Machine-learning estimates for materials that may not exist.

We ran ML-DFT-HSE06 on a Mg dopant on a Cu site in tetragonal AgCuCdSiSe4 (No. 82) (remark: further charges may be stable) and found that its (+1/0) charge transition level below the CBM is 0.01 eV.